Surrogate-model predictions for known or invented materials (not calculations)

## NaCaICl2 in Pnma, temperature: 300
ML-r2SCAN results
lattice contribution to the thermal conductivity at 300 K (directional average, single isotope per element, r2SCAN + BTE): 0.66 W m⁻¹ K⁻¹

## KBaLa2Ti3N7 in P21, at 300 K
ML-r2SCAN results
κ_lat without phonon-isotope scattering: 2.97 W m⁻¹ K⁻¹

## KMgAl4GaP6 in Pmm2, at 300 K
ML-r2SCAN results
κ_lat without phonon-isotope scattering: 7.7 W m⁻¹ K⁻¹

## Rb3SnSi3O9F in C2/m, at 300 K
ML-r2SCAN results
κ_lat without phonon-isotope scattering: 1.66 W m⁻¹ K⁻¹